Machine-learning estimates:

We ran ML-r2SCAN on Co$_4$Rh$_7$Zr$_6$ [Im$\bar{3}$m, no. 229] and found that its N(E$_F$) is 0.51 per eV per atom.